These calculated values have been blurred a little, so none is exact

alpha-GaN, complex of Al in place of one Ga atom and a Mn atom occupying a Ga site; approximate HSE06; complex binding energy, Al_Ga(0) + Mn_Ga(0) → Al_Ga–Mn_Ga(0) -0.19 eV
diamond cubic Si, complex of a Ga atom occupying a Si site and an extra, interstitial Mn atom; approximate HSE06; energy gain upon Ga_Si(-1) + Mn_i(+1) → Ga_Si–Mn_i(0) 0.34 eV
β-Ga2O3, Fe occupying one Ga site directly beside C occupying one O site; approximate HSE06 (remark: the host may rearrange around C_O–Fe_Ga(+6); C_O–Fe_Ga(+6) may not be converged; C_O(+5) may not be converged); binding energy of the pair in charge state +6 2.19 eV
crystalline InGaZnO4, with Ga and Zn ordered in rows, F on O's site next to W on In's site; approximate HSE06; +3/+2 ionization level above the VBM 2.04 eV
α-Al2O3, La occupying one Al site adjacent to one Y atom in place of a host Al atom; approximate HSE06; binding energy (attraction positive) for La_Al(+1) + Y_Al(+1) → La_Al–Y_Al(+2) 0.13 eV
monoclinic HfO2, Ba_Hf-Li_i pair; approximate HSE06 (remark: at or just beyond a band edge in HSE06); thermodynamic -1/-3 level above the valence band 5.43 eV
hexagonal La2O3, N on O's site next to a vacancy of La; approximate HSE06 (remark: the host may rearrange around N_O–v_La(0); the host may rearrange around N_O(+3); N_O(+3) may not be converged); binding energy (positive if they attract) (N_O(+3) + v_La(-3) → N_O–v_La(0)) 2.5 eV
4H-SiC, nearest-neighbour configuration of Sc occupying one Si site and substitutional Be on the Si site; approximate HSE06 (remark: Be_Si–Sc_Si(+1) can rearrange into a lower defect; Be_Si–Sc_Si can rearrange into a lower defect); transition level above valence band (+1/0) 0.32 eV
wurtzite AlN, nearest-neighbour configuration of Ge on the Al sublattice and Y occupying one Al site; approximate HSE06 (remark: the host may rearrange around Ge_Al–Y_Al(-2); some electrons of Ge_Al–Y_Al(-2) may be the host's own; a lower state of Ge_Al–Y_Al(-2) may be missing); binding energy of the pair in charge state -2 0.33 eV
orthorhombic Si2N2O, nearest-neighbour configuration of an empty Si lattice site and the O-on-N substitution; approximate HSE06 (remark: O_N–v_Si can rearrange into a lower defect); transition level above valence band (+1/0) 1.62 eV
rutile TiO2, complex of substitutional Nb on the Ti sublattice and a vacancy on the O site; approximate HSE06 (remark: sensitive to the host's soft mode); complex binding energy, Nb_Ti(0) + v_O(0) → Nb_Ti–v_O(0) -0.47 eV
bixbyite In2O3, nearest-neighbour pair of one N atom in place of a host O atom and Ge at a site normally held by In; approximate HSE06; defect-pair binding energy for Ge_In(+1) + N_O(+2) → Ge_In–N_O(+3) 0.48 eV
Hf0.5Zr0.5O2 in hafnia's polar orthorhombic form, with Hf and Zr in alternate (001) planes, single La atom replacing Zr paired with substitutional Y on the Zr site at nearest-neighbour distance; approximate HSE06; equilibrium binding energy at the conduction band's bottom 0.13 eV
Ge-I, complex of an arsenic atom occupying a germanium site and bismuth replacing a germanium atom; approximate HSE06; reaction energy gain for As_Ge(+1) + Bi_Ge(+1) → As_Ge–Bi_Ge(+2) -0.52 eV